Neural-network predictions (not first-principles results).

When LaSnMoP3C (P2/m, #10) is calculated with ML-r2SCAN, the formation energy is -0.48 eV/atom. We ran ML-HSE06 with spin-orbit coupling where it matters, averaged at 300 K, over all directions on Bi7AlGe8Te20 (P3m1, #156) and found that its mean hole mass in HSE06 is 0.33 mₑ.